Machine-learning estimates, not calculations

We ran surrogate r²SCAN+rVV10 on ScTe(10-11) on top of WC(10-10) and found that its work of separation W_sep is 2.55 J/m^2.
When Pb(001) in contact with LaInO3(100) is calculated with surrogate r²SCAN+rVV10 (remark: this method failed a lab check: a work of adhesion's change between two substrates), the work of separation W_sep is 0.64 J/m^2.
When I4/mcm W2B(001) on I4/mcm Cr5B3(001) is calculated with surrogate r²SCAN+rVV10, the work of separation W_sep is 7.76 J/m^2.
When Sb(0001) on top of SrBi2Ta2O9(100) is calculated with surrogate r²SCAN+rVV10 (remark: this method failed a lab check: work of separation), the work of separation W_sep is 0.36 J/m^2.